Rough figures, taken from calculations and perturbed at random.

Applied to Ru-vacancy-assisted migration of Ru-site In in hcp Ru (P6₃/mmc, hexagonal), approximate r2SCAN meta-GGA gives the solute-vacancy binding energy (positive if they attract) as 0.60 eV.
With exchange and correlation described by approximate r2SCAN meta-GGA, the solute-vacancy binding energy (positive if they attract) for Cu-vacancy-assisted migration of Cu-site Ta in fcc Cu (Fm-3m, cubic) is about 0.09 eV.
For Ag-vacancy-assisted migration of Ag-site Ta in fcc Ag (Fm-3m, cubic) (remark: The lowest form has the vacancy as far from the guest as the definition allows, so they may repel, and be kept together only by the definition), the approximate r2SCAN meta-GGA solute-vacancy binding energy (positive if they attract) is 0.00 eV.
Turning to Au-vacancy-assisted migration of Au-site Co in fcc Au (Fm-3m, cubic), the approximate r2SCAN meta-GGA solute-vacancy binding energy (positive if they attract) amounts to about 0.0 eV.
Approximate r2SCAN meta-GGA | Ge migration by the vacancy mechanism in Ta (Im-3m, bcc, on Ta's site, paired with a vacancy of Ta) | solute-vacancy binding energy (positive if they attract) | 0.4 eV
The approximate r2SCAN meta-GGA number for the solute-vacancy binding energy (positive if they attract) of Ta-vacancy-assisted migration of Ta-site Cu in bcc Ta (Im-3m, cubic) is about 0.4 eV.
For reference, the approximate r2SCAN meta-GGA solute-vacancy binding energy (positive if they attract) for Ti-vacancy-assisted migration of Ti-site W in hcp Ti (P6₃/mmc, hexagonal) is about 0.1 eV.
